These calculated values have been blurred a little, so none is exact

beta-Ga₂O₃, pair made of Ca substituting for Ga and Be substituting for Ga / approximate HSE06 (remark: the host may rearrange around Be_Ga–Ca_Ga(+1)) / pairing energy for Fermi level at the host's own trapped hole's level (energy cost of separating the pair) 1.12 eV
β-Si₃N₄, Ge interstitial migration, q = +2 / approximate HSE06 / [0 0 1] migration barrier 0.23 eV
corundum (Al₂O₃), pair made of H in an interstitial position and Hf substituting for Al / approximate HSE06 / pairing energy for (Hf_Al-Hᵢ)⁻² from Hf_Al⁻¹ + Hᵢ⁻¹ (energy cost of separating the pair) 1 eV
BN (F-43m), vacancy of B next to a vacancy of N / approximate HSE06 (remark: v_B(-3) may not be converged; v_N can rearrange into a lower defect) / pairing energy for (Va_B-Va_N)⁻² from Va_B⁻³ + Va_N⁺¹ (energy cost of separating the pair) 4.68 eV
rhombohedral perovskite LaAlO₃, oxygen divacancy / approximate HSE06 / pairing energy for neutral defects (energy cost of separating the pair) 0.97 eV
diamond (C), pair made of the C self-interstitial and a Ge substitutional / approximate HSE06 / pairing energy for (Ge_C-Cᵢ)⁺¹ from Ge_C⁰ + Cᵢ⁺¹ (energy cost of separating the pair) 1.28 eV
tetragonal SrTiO₃ (No. 140), pair made of Na substituting for Sr and Mg substituting for Ti / approximate HSE06 (remark: sensitive to the host's soft mode; the perfect host can distort, which the reference lacks) / pairing energy for (Mg_Ti-Na_Sr)⁻³ from Mg_Ti⁻² + Na_Sr⁻¹ (energy cost of separating the pair) 0.16 eV
ordered Hf₀.₅Zr₀.₅O₂ (No. 7), pair made of Y substituting for Zr and C substituting for O, an ordered alloy / approximate HSE06 (remark: C_O–Y_Zr(+5) has rearranged away from the named sites; C_O–Y_Zr(+5) may not be converged; the host may rearrange around C_O–Y_Zr(+3)) / transition level (+5/+3) below Ec 3.18 eV
monoclinic HfO₂ (No. 14), pair made of Sn substituting for Hf and In substituting for Hf / approximate HSE06 / pairing energy for neutral defects (energy cost of separating the pair) -0.19 eV
monoclinic ZrO2 (P21/c), La on Zr's site next to Ti on Zr's site / approximate HSE06 / pairing energy for (La_Zr-Ti_Zr)⁻² from La_Zr⁻¹ + Ti_Zr⁻¹ (energy cost of separating the pair) -0.12 eV
4H-SiC, pair made of O in an interstitial position and a Si-on-C antisite defect / approximate HSE06 / pairing energy for (Si_C-Oᵢ)⁺² from Si_C⁺¹ + Oᵢ⁺¹ (energy cost of separating the pair) 2.49 eV
hexagonal La₂O₃, pair made of a vacant La site and Hf substituting for La / approximate HSE06 (remark: Hf_La–v_La(-4) may not be converged) / transition level (−3/−4) above Ev 5.63 eV
Si, pair made of the Si self-interstitial and a B substitutional / approximate HSE06 / pairing energy for neutral defects (energy cost of separating the pair) 1.81 eV
alpha-quartz SiO2 (P3221), Hf on Si's site next to S on O's site / approximate HSE06 (remark: the host may rearrange around Hf_Si–S_O(+2); S_O(+2) may not be converged; the host may rearrange around S_O(+2)) / pairing energy for (Hf_Si-S_O)⁺² from Hf_Si⁰ + S_O⁺² (energy cost of separating the pair) 2.09 eV
2H-WSe₂, pair made of H in an interstitial position and a vacant Se site / approximate HSE06 / donor level (+1/0) above Ev 0.34 eV
AlN, pair made of Sc substituting for Al and B substituting for Al / approximate HSE06 / donor level (+1/0) below Ec 4.61 eV
cubic BAs, pair made of a vacant B site and C substituting for As / approximate HSE06 / double acceptor level (−1/−2) above Ev 1.53 eV
InGaZnO₄ (No. 10), pair made of H in an interstitial position and a Ga-on-Zn antisite defect, an ordered alloy / approximate HSE06 / pairing energy for neutral defects (energy cost of separating the pair) -0.2 eV
bixbyite In₂O₃, pair made of W substituting for In and Hf substituting for In / approximate HSE06 (remark: Hf_In–W_In(+4) may not be converged) / pairing energy for (Hf_In-W_In)⁺⁴ from Hf_In⁺¹ + W_In⁺³ (energy cost of separating the pair) -1.06 eV
bixbyite Sc₂O₃, pair made of H in an interstitial position and Mg substituting for Sc / approximate HSE06 / pairing energy for (Mg_Sc-Hᵢ)⁻² from Mg_Sc⁻¹ + Hᵢ⁻¹ (energy cost of separating the pair) -0.22 eV
SnO (P4/nmm), Cl migration by the vacancy mechanism, tetragonal, on O's site, paired with a vacancy of O, charge +3 / approximate r2SCAN (remark: The lowest form's or the saddle's largest moves, in the smaller cell and then in HSE06, add up to over 0.8 Å, so HSE06's value is less sure) / energy barrier for migration within the (0 0 1) plane 0.85 eV
wurtzite GaN (P63mc), Fe on Ga's site next to P on N's site / approximate HSE06 / donor level (+1/0) above Ev 0.52 eV
tetragonal rutile SnO₂, pair made of Ga substituting for Sn and Ga substituting for Sn / approximate HSE06 / pairing energy for (Ga_Sn-Ga_Sn)⁻¹ from Ga_Sn⁻¹ + Ga_Sn⁰ (energy cost of separating the pair) 0.83 eV
ZnO, pair made of H in an interstitial position and Mg substituting for Zn / approximate HSE06 / pairing energy for neutral defects (energy cost of separating the pair) -0.49 eV
tetragonal GeO₂, pair made of a vacant Ge site and F substituting for O / approximate HSE06 (remark: the host may rearrange around F_O–v_Ge(0); F_O–v_Ge can rearrange into a lower defect; v_Ge(0) can rearrange into a lower defect; the host may rearrange around v_Ge(0); v_Ge can rearrange into a lower defect) / pairing energy for neutral defects (energy cost of separating the pair) 4.19 eV
GaSb, pair made of Si substituting for Sb and a Ga-on-Sb antisite defect / approximate HSE06 / double acceptor level (−1/−2) above Ev 0.32 eV
2H-MoS2 (P63/mmc), Cl on S's site next to Ta on Mo's site / approximate HSE06 / pairing energy for (Cl_S-Ta_Mo)⁻¹ from Cl_S⁰ + Ta_Mo⁻¹ (energy cost of separating the pair) 0.38 eV
cubic Y₂O₃, pair made of a vacant O site and N substituting for O / approximate HSE06 / pairing energy for (N_O-Va_O)⁻¹ from N_O⁻¹ + Va_O⁰ (energy cost of separating the pair) -0.14 eV